Neural-network predictions:

Compound	Space group	System	Method	Remark	Result
MnLa$_4$OS$_6$	Cm	-	ML-r²SCAN	-	elastic constant (C13) 51 GPa
MnK$_2$Br$_4$	P2$_1$/m	-	ML-r2SCAN+U+rVV10	-	hole mass (along c) 5.1 m_e
Na3Li3Dy6Sb8	I-42d	-	ML-HSE	4f levels left out	estimated least direct gap with spin-orbit coupling 0.56 eV
ScInN2	Pna21	Al on Sc's site, in the growth that favours it most	ML-r2SCAN with HSE06 band edges	further charges may be stable	formation energy with Fermi level at valence band top (charge +1) -0.15 eV
FeRb$_2$F$_4$	I4/mmm	-	ML-r2SCAN+U	-	estimated least direct gap 3.37 eV
MnZrSb	P$\bar{6}$2m	-	ML-r²SCAN	-	resistivity times mean free path along worst axis 45.2 ×10⁻¹⁶ Ω m²
Nb$_2$Sr$_4$TeO$_{12}$	R3m	-	ML-r²SCAN	-	Debye temperature 470 K
Ca$_4$SrTe$_5$	I4/mmm	-	ML-r2SCAN+rVV10	-	vibrational free energy (298 K) -48 meV/atom
anti-cotunnite dimagnesium stannide	-	-	ML-r²SCAN	-	density 3.91 g/cm³
Rh$_{10}$Co$_2$ZnY$_2$	R3m	-	ML-r²SCAN	-	interband ε2 (1 eV) 65
Sc2MgAl5	Amm2	-	ML-r²SCAN	-	permittivity at 633 nm (ε2) 28.4
LuNp$_4$S$_3$	P6$_3$/mmc	-	ML-r²SCAN	-	resistivity times mean free path along worst axis 45.5 ×10⁻¹⁶ Ω m²
ScCuGa4	I4/mmm	-	ML-r²SCAN	-	reflectance (633 nm) 66.5 %
Mg$_3$MnSi	C2/c	-	ML-r²SCAN	-	Young's modulus 88 GPa
distrontium magnesium disilicate (Sr$_2$MgSi$_2$O$_7$)	C2/c	substitutional N on the O site	ML-DD-RSH-CAM	further charges may be stable	transition level below conduction band (+1/0) 6.19 eV
OFe2SiC	C2/m	-	ML-r²SCAN	-	size of the spin polarisation at Fermi level 0.5 %
H4Si3O4	P21/c	-	ML-r²SCAN	-	distance to the next conduction band 0.09 eV
Ba12Ni7SnGe16	Cmmm	-	ML-r²SCAN	-	states at Fermi level 0.487 per eV per atom
Ac(SiP2)Cl	P21/m	-	ML-r2SCAN with spin–orbit coupling	-	conduction spin splitting 0.0 meV
GaRu$_3$GeAs	Amm2	-	ML-r²SCAN	-	colour CIELAB (L*) 73.6
IrCdTl$_2$ScI$_6$F$_8$	R3m	-	ML-r2SCAN shifted to the HSE06 gap	-	Abbe number 8.3
Zn$_8$Sc$_6$Hf$_4$B$_8$N$_7$	P$\bar{6}$m2	-	ML-r²SCAN	-	permittivity at 633 nm (ε2) 14.1
Ba2AsF	Fd-3m	neutral As vacancy, As-rich	ML-r²SCAN	-	unrelaxed formation energy 3.77 eV
C$_{10}$H$_8$BrN$_3$O$_4$	P$\bar{1}$	-	ML-r2SCAN+rVV10 shifted to the HSE06 gap	-	direct absorption at 589 nm 0.0 per μm
Nb$_4$SrO$_{11}$	Cm	-	ML-HSE	-	birefringence 0.112
Ta$_2$SrLiO$_6$F	Imma	-	ML-r²SCAN	-	longitudinal sound speed 5.57 km/s
Zr$_4$MgC$_2$Sb	P$\bar{6}$m2	-	ML-r²SCAN	-	interband ε2 (1.5 eV) 21.8
Y$_2$TeF$_4$	R$\bar{3}$m	-	ML-r²SCAN	-	longitudinal sound speed 5.42 km/s
Au$_2$O$_3$(010)/Ca$_5$P$_3$O$_{12}$F(0001)	-	-	ML-r2SCAN+rVV10	-	shortest distance across 2.05 Å
CuAl(11$\bar{2}$)/RbCl(100)	-	-	ML-r2SCAN+rVV10	-	shortest distance across 2.35 Å
Ba2MoUO	P21/m	-	ML-r2SCAN+rVV10	-	isochoric specific heat at 298 K 0.193 J/(g K)
InMg$_2$LiS$_4$	I$\bar{4}$2m	-	ML-HSE	-	net moment 0.000 μB/atom